These calculated values have been blurred a little, so none is exact

Task: estimate the approximate DFT-HSE06 result for the P-vacancy pair (PSi–VHf) in HfSiO4 (I41/amd) (remark: the host may rearrange around P_Si–v_Hf(+2); P_Si–v_Hf can rearrange into a lower defect; the host may rearrange around v_Hf(+1)).
Answer: binding energy (positive if they attract) (P_Si(+1) + v_Hf(+1) → P_Si–v_Hf(+2)) -0.01 eV